Estimates, from a fitted model

# ML-estimated incompressibility [GPa]; ML-estimated Vickers hardness H_V [GPa]
TlBO3 (R-3c) is 130 4.69
GdInGe2 is 67 2.15
LaIr2P2 (I4/mmm) is 170 8.2
InB2 is 130 9.1
Li2Cr4O13 is 25 2.89
ZnTe2 is 47 1.82
NdFe6Ge6 is 150 8.3
IrK2S3 is 36 2.06
Fe3Sb2 is 70 3.54
ErGe6Pt6 is 170 6.1
CaReH9 is 29 1.94
MgCr2N is 140 7.8
SiSnO3 is 27 8.4
chlorine(V) fluoride is 8 0.70
Ca0.9Sr0.1CO3 is 71 2.82
LiScCr4O8 is 190 13.6